compound, theory, ρ_mass [g/cm3]
amorphous Si57Al33Sc10 oxynitride with 22% N, an ML model of a learned potential, 2.74
amorphous (Al2O3)0.351(SrO)0.351(SiO2)0.297, an ML model of a learned potential, 3.19
amorphous Si0.55Al0.28Y0.17O1.2N0.38, an ML model of a learned potential, 3.17
amorphous Ge7As32Se40O21 (at.%), an ML model of a learned potential, 3.97
amorphous Si0.86Ba0.14O1.4N0.31, an ML model of a learned potential, 2.89
"amorphous SiO2–TiO2 (65 mol% SiO2, 35 mol% TiO2)", an ML model of a learned potential, 2.63
amorphous Si37Sc33Ta30 oxynitride with 27% N, an ML model of a learned potential, 4.89
amorphous Al52Sb48 oxynitride with 39% N, an ML model of a learned potential, 4.40
amorphous Ge25Te11Se64 (at.%), an ML model of a learned potential, 4.13
amorphous Ge7Si7Sb3Te83 (at.%), an ML model of a learned potential, 5.38
amorphous (La2O3)0.354(Sc2O3)0.22(SiO2)0.283(TiO2)0.142, an ML model of a learned potential, 4.88
amorphous (Al2O3)0.403(SrO)0.345(SiO2)0.216(Ta2O5)0.036, an ML model of a learned potential, 3.52
amorphous Ge10Si10Se41S39 (at.%), an ML model of a learned potential, 2.87
amorphous Si0.5Ta0.39Ti0.11O1.91N0.19, an ML model of a learned potential, 4.32
amorphous (MgO)0.601(SiO2)0.306(Y2O3)0.093, an ML model of a learned potential, 3.35
amorphous As55Y45 oxide, an ML model of a learned potential, 4.45
amorphous (SiO2)0.469(Y2O3)0.235(SrO)0.185(MgO)0.111, an ML model of a learned potential, 3.96
amorphous La58Si25Mg17 oxynitride with 37% N, an ML model of a learned potential, 5.21
amorphous Ge7Si79As14 (at.%), an ML model of a learned potential, 3.90
"amorphous Al2O3–SiO2–TiO2 (65.3 mol% Al2O3, 21.5 mol% SiO2, 13.2 mol% TiO2)", an ML model of a learned potential, 2.90
amorphous Si68Al18Ta14 oxide, an ML model of a learned potential, 2.94
amorphous As44Sb3Te37Se16 (at.%), an ML model of a learned potential, 5.08
amorphous Se96Ir4 oxide, an ML model of a learned potential, 3.77
amorphous Si17As8Se75 (at.%), an ML model of a learned potential, 3.57
amorphous (Y2O3)0.235(SrO)0.42(SiO2)0.346, an ML model of a learned potential, 4.26
amorphous (Al2O3)0.331(Ta2O5)0.322(SiO2)0.347, an ML model of a learned potential, 4.58
amorphous Ge19As28S53 (at.%), an ML model of a learned potential, 3.05
amorphous Cd22Se78, an ML model of a learned potential, 4.62
amorphous (SiO2)0.589(MgO)0.3(Sc2O3)0.111, an ML model of a learned potential, 2.73
amorphous Al69Si19Ta12 oxynitride with 15% N, an ML model of a learned potential, 3.67
amorphous Si0.66La0.29Y0.05O0.92N0.61, an ML model of a learned potential, 4.15
amorphous Si0.7La0.24Ti0.06O1.1N0.52, an ML model of a learned potential, 3.75